Machine-learning estimates, not calculations

Within ML-estimated r2SCAN+rVV10, a HfGe2 (001)/Pd (110) stack is found to have an interface separation energy of 3.89 J/m².
Pb (001) on a ZrO2 (110) (polar orthorhombic hafnia structure) substrate was studied in ML-estimated r2SCAN+rVV10 (remark: this method failed a lab check: a work of adhesion's change between two substrates), where its work of interfacial separation per unit area equals 0.59 J/m².